# Machine-learning estimates for real and hypothetical materials

Task: estimate the ML-r2SCAN+rVV10 result for orthorhombic YLu₃UTi₃Te₁₆ (space group No. 36).
Answer: ΔH_f -1.1 eV/atom